Machine-learning estimates for materials that may not exist

ML-r²SCAN+rVV10 predicts that Ba3B2Te6 (space group No. 15) has a frequency of the highest longitudinal optical (LO) mode at the Γ point of 666 cm^-1. ML-r²SCAN+U predicts that MgCaO3 (space group No. 148) has a frequency of the highest longitudinal optical (LO) mode at the Γ point of 785 cm^-1. ML-r²SCAN+rVV10 predicts that Li2NaI3 (space group Pnma) has a frequency of the highest longitudinal optical (LO) mode at the Γ point of 312 cm^-1. ML-r²SCAN+rVV10 gives MnSc2Se2S2 (space group No. 5) a frequency of the highest longitudinal optical (LO) mode at the Γ point of 353 cm^-1. ML-r²SCAN+rVV10 gives ordered HgI0.5Cl1.5 (space group No. 122) a frequency of the highest longitudinal optical (LO) mode at the Γ point of 272 cm^-1. ML-r²SCAN+U predicts that LiTl2CrF6 (space group No. 225) has a frequency of the highest longitudinal optical (LO) mode at the Γ point of 540 cm^-1. ML-r²SCAN gives LaOH (space group No. 62) a frequency of the highest longitudinal optical (LO) mode at the Γ point of 1134 cm^-1. ML-r²SCAN+U gives MgCrF5 (space group No. 196) a frequency of the highest longitudinal optical (LO) mode at the Γ point of 696 cm^-1.